Properties predicted by machine learning for materials that may not exist:

* monoclinic NiVTi<sub>6</sub>P<sub>8</sub> (C2/m, no. 12): ML-DFT (r2SCAN) predicted band gap 0.00 eV